Estimates for ideal, clean interfaces

Calculations on the Sc(0001)/KBr(001) interface with ML-estimated r²SCAN+rVV10 (remark: this method failed a lab check: a work of adhesion's change between two substrates) yield an ideal work of separation of 0.53 J/m².
With ML-estimated r²SCAN+rVV10, we obtain for RbHoSe2(10-11) on a BaCO3(001) substrate an ideal work of separation of 0.55 J/m².
Calculations on Zr2Ni(211) on a MgSe(100) substrate with ML-estimated r²SCAN+rVV10 (remark: this method failed a lab check: work of separation) yield an ideal work of separation of 1.56 J/m².
Calculations on ThNi2(10-10) on a SiGe(110) substrate with ML-estimated r²SCAN+rVV10 (remark: this method failed a lab check: work of separation) yield an ideal work of separation of 4.32 J/m².